Surrogate-model predictions

| formula | space group | system | method | remark | result |
|---|---|---|---|---|---|
| low quartz (silica) | - | substitutional Na on the Si site complexed with H in an interstitial position | ML-DFT-HSE06 | - | binding energy of the complex (positive = bound) for neutral defects 6.75 eV |
| 4H-silicon carbide | - | substitutional Ga on the Si site complexed with substitutional vanadium on the Si site | ML-DFT-HSE06 | shallow levels aren't counted | (-/2-) double acceptor level below the conduction band 0.58 eV |
| cubic diamond (carbon) | - | substitutional Au atom complexed with a substitutional Cl atom | surrogate DFT-HSE06 | - | binding energy of the complex (positive = bound) for Au_C′ + Cl_C^{×} → (Au_C–Cl_C)′ 6.08 eV |
| bixbyite indium oxide | Ia-3 | substitutional Na on the In site complexed with substitutional Sn on the In site | estimated DFT-HSE06 | - | binding energy of the complex (positive = bound) for Na_In′ + Sn_In^{•} → (Na_In–Sn_In)^{×} 0.61 eV |
| zinc-blende boron arsenide | - | substitutional F on the As site complexed with substitutional Ge on the B site | estimated DFT-HSE06 | - | binding energy of the complex (positive = bound) for F_As′′ + Ge_B^{•} → (F_As–Ge_B)′ 2.41 eV |
| θ-Al2O3 | C2/m | N on O's site next to Se on O's site | surrogate DFT-HSE06 | shallow levels aren't counted | (2+/+) double donor level above the valence band 1.26 eV |
| rhombohedral lanthanum aluminate | - | substitutional Ca on the Al site complexed with substitutional P on the Al site | ML-DFT-HSE06 | shallow levels aren't counted | (2+/+) double donor level above the valence band 0.39 eV |
| beta-gallium oxide | - | substitutional Mo on the Ga site complexed with substitutional P on the Ga site | surrogate DFT-HSE06 | shallow levels aren't counted | (4+/3+) transition level above the valence band 1.46 eV |
| cubic gallium arsenide | - | substitutional Be on the Ga site complexed with substitutional C on the Ga site | surrogate DFT-HSE06 | - | binding energy of the complex (positive = bound) for Fermi level at the valence band maximum 0.25 eV |
| monoclinic zirconia | - | substitutional In on the Zr site complexed with Li in an interstitial position | ML-predicted DFT-HSE06 | - | binding energy of the complex (positive = bound) for In_Zr′ + Li_i′ → (In_Zr–Li_i)′′ 0.28 eV |
| 2H-tungsten disulfide | - | substitutional Mg on the W site complexed with Cu in an interstitial position | ML-estimated DFT-HSE06 | shallow levels aren't counted | (0/-) acceptor level above the valence band 0.18 eV |
| wurtzite gallium nitride | P6_3mc | substitutional Y on the Ga site complexed with substitutional Zn on the Ga site | estimated DFT-HSE06 | - | binding energy of the complex (positive = bound) for Fermi level at the conduction band minimum 0.05 eV |
| c-silicon | - | substitutional Ni atom complexed with C in an interstitial position | ML-estimated DFT-HSE06 | - | binding energy of the complex (positive = bound) for neutral defects 1.65 eV |
| baddeleyite-type hafnium oxide | - | substitutional W on the Hf site complexed with Li in an interstitial position | ML-DFT-HSE06 | - | binding energy of the complex (positive = bound) for W_Hf′′′ + Li_i^{×} → (W_Hf–Li_i)′′′ 1.21 eV |
| ordered Hf0.5Zr0.5O2 | Pc | substitutional Ca on the Hf site complexed with O on the Hf site, long-range-ordered alloy | estimated DFT-HSE06 | shallow levels aren't counted | (2-/3-) triple acceptor level above the valence band 3.43 eV |
| zincite (zinc oxide) | - | substitutional P on the Zn site complexed with Fe in an interstitial position | ML-DFT-HSE06 | shallow levels aren't counted | (2+/+) double donor level above the valence band 1.88 eV |
| YF3 | Pnma | Cr migration by the interstitial mechanism, orthorhombic, charge +2 | ML-predicted DFT-r2SCAN | - | migration barrier 1.65 eV |
| orthorhombic disilicon dinitride oxide | - | C interstitial migration, q = 0 | ML-DFT-r2SCAN | - | migration barrier 1.92 eV |
| rutile (titanium dioxide) | - | substitutional Ca on the Ti site complexed with F in an interstitial position | ML-DFT-HSE06 | - | binding energy of the complex (positive = bound) for neutral defects 0.99 eV |
| MgO | Fm-3m | Al on Mg's site next to Fe on Mg's site | surrogate DFT-HSE06 | - | binding energy of the complex (positive = bound) for Al_Mg^{•} + Fe_Mg′ + e⁻ → (Al_Mg–Fe_Mg)′ 0.65 eV |
| InGaZnO4 | P2/m | Ge on Zn's site next to a vacancy of In, an ordered alloy | surrogate DFT-HSE06 | - | binding energy of the complex (positive = bound) for Fermi level at the conduction band minimum 1.98 eV |
| zinc-blende aluminum arsenide | - | C in an interstitial position complexed with H in an interstitial position | ML-estimated DFT-HSE06 | - | binding energy of the complex (positive = bound) for C_i^{×} + H_i^{•} → (C_i–H_i)^{•} 1.4 eV |
| zinc-blende Si0.5Ge0.5 | - | substitutional Al on the Si site complexed with substitutional Mg on the Ge site, long-range-ordered alloy | ML-predicted DFT-HSE06 | - | binding energy of the complex (positive = bound) for Al_Si′ + Mg_Ge^{×} → (Al_Si–Mg_Ge)′ 0.48 eV |
| 2H-aluminum nitride | - | substitutional Cl on the N site complexed with substitutional Li on the Al site | ML-estimated DFT-HSE06 | - | binding energy of the complex (positive = bound) for Fermi level at the conduction band minimum 1.59 eV |